Machine-learning estimates, not calculations

* aluminum oxide (Al2O3) (space group C2/m, No. 12), diffusion of oxygen-site bromine via oxygen vacancies, θ-phase, q=+1: estimated HSE06 migration barrier 4.35 eV
* magnesium oxide (MgO), diffusion of interstitial bismuth, q=+1: ML-HSE06 migration barrier 1.1 eV
* zinc telluride (ZnTe), diffusion of interstitial helium, q=0: ML-predicted HSE06 migration barrier 0.61 eV
* calcium fluoride (CaF2) (space group Fm-3m, No. 225), diffusion of calcium-site germanium via calcium vacancies, fluorite-type, q=0: ML-predicted HSE06 migration barrier 1.99 eV